{"compound": "C4H2BrIN2", "space_group": "Pnma, #62", "system": "missing H atom (v_H)", "method": "ML-DFT-HSE06", "remark": "further charges may be stable", "(1+/0) charge transition level above the VBM [eV]": 1.26}
{"compound": "silicon dioxide", "space_group": "C222_1, #20", "system": "F on the O site (F_O)", "method": "ML-r2SCAN with HSE06 band edges", "remark": "further charges may be stable", "(1+/0) charge transition level above the VBM [eV]": 4.81}
{"compound": "gallium vanadate", "space_group": "P-1, #2", "system": "missing vanadium atom (Va_V)", "method": "ML-DFT-HSE06", "remark": "further charges may be stable", "(1+/0) charge transition level above the VBM [eV]": 2.42}
{"compound": "ZnBaAsF", "space_group": "P4/nmm, #129", "system": "Al on the Zn site (Al_Zn)", "method": "ML-r2SCAN with HSE06 band edges", "remark": "further charges may be stable", "(1+/0) charge transition level above the VBM [eV]": 1.06}
{"compound": "PbUO4", "space_group": "Pbcm", "system": "F on O's site", "method": "ML-r2SCAN with HSE06 band edges", "remark": "further charges may be stable", "(1+/0) charge transition level above the VBM [eV]": 1.65}
{"compound": "lithium selenide", "space_group": "Fm-3m, #225", "system": "H at an interstitial site (H_i)", "method": "ML-DFT-HSE06", "remark": "further charges may be stable", "(1+/0) charge transition level above the VBM [eV]": 1.92}
{"compound": "gallium orthophosphate", "space_group": "P3_121, #152", "system": "N on the O site (N_O)", "method": "ML-r2SCAN with HSE06 band edges", "remark": "further charges may be stable", "(1+/0) charge transition level above the VBM [eV]": 1.43}
{"compound": "AcBaBS4", "space_group": "P2_1/m, #11", "system": "S-on-Ba antisite (S_Ba)", "method": "ML-DD-RSH-CAM", "remark": "further charges may be stable", "(1+/0) charge transition level above the VBM [eV]": 0.76}